Estimates, from a fitted model

Columns: ML-estimated average atomic volume [Å³]; ML-estimated isotropic shear modulus [GPa]; ML-estimated Debye temperature θ_D [kelvin]; ML-estimated linear coefficient of thermal expansion [ppm/°C]
Cl3NaV | 22.6 11.3 240 26.2
O7Sr3TeTi | 14.59 51 396 13.4
Tb4Ge(SO)4 | 17.25 49.3 347 10.3
K2Zn0.7Cd0.3S2 | 27.3 12.6 238 24.1
F7Na3Pd | 12.94 19.7 335 29.8
Er12Al3Cu3I26 | 35.6 11.1 131 24.0
F12GeLiRb3Ti | 15.33 15.7 275 24.0
C4FeKO8 | 13.91 16.4 342 14.8